Machine-learning estimates, not calculations

Task: estimate the surrogate HSE06 result for S on N's site next to Se on N's site in wurtzite AlN.
Answer: binding energy for S_N(0) + Se_N(+1) → S_N–Se_N(+1) 0.04 eV

Task: estimate the surrogate HSE06 result for Y on Hf's site next to interstitial F in ferroelectric orthorhombic HfO2.
Answer: equilibrium binding energy at the host's own trapped hole's level 0.8 eV

Task: estimate the surrogate HSE06 result for a La_Si substitution paired with a lanthanum atom occupying a silicon site in β-Si3N4.
Answer: binding energy for E_F pinned at mid-gap -0.26 eV

Q: What does surrogate HSE06 give for substitutional Cl on the N site in the first coordination shell of a single N interstitial in hexagonal GaN?
A: The binding energy (attraction positive) for Cl_N(+2) + N_i(-1) → Cl_N–N_i(+1) is 1.62 eV.

Task: estimate the ML-estimated HSE06 result for Re on W's site next to interstitial Na in bulk 2H-WS2.
Answer: binding energy (positive if they attract) (Re_W(+1) + Na_i(+1) → Re_W–Na_i(+2)) -0.6 eV

Q: What does ML-predicted HSE06 give for a single Cr interstitial and a single Be interstitial on neighbouring sites in low quartz (SiO2)?
A: The binding energy (positive if they attract) (Fermi level at the valence band's top) is -2.64 eV.

Q: What does ML-estimated HSE06 give for Mg substituting for Si beside an As_Si substitution in 4H-SiC (P63mc)?
A: The association energy for As_Si(+1) + Mg_Si(0) → As_Si–Mg_Si(+1) is 0.17 eV.

Task: estimate the ML-HSE06 result for a complex of Mn at an interstitial site and the W_In substitutional defect at nearest-neighbour separation in InGaZnO4 (P2/m) (an ordered alloy).
Answer: binding energy (positive if they attract) (W_In(+1) + Mn_i(+1) → W_In–Mn_i(+2)) 0.46 eV